{"compound": "orthorhombic K8LaCoBiS8", "space_group": "Pnma", "method": "ML-r2SCAN+rVV10", "electron effective mass m* [m_0]": 8}
{"compound": "SrGe(PO4)2", "space_group": "C2/m", "method": "ML-DFT-r2SCAN", "electron effective mass m* [m_0]": 0.6}
{"compound": "monoclinic Rb2Li2Ca3EuBi4", "space_group": "P21/c", "method": "ML-r2SCAN+rVV10", "electron effective mass m* [m_0]": 0.4}
{"compound": "rhombohedral Ca2SeS", "space_group": "R3m", "method": "ML-r2SCAN+rVV10", "electron effective mass m* [m_0]": 0.6}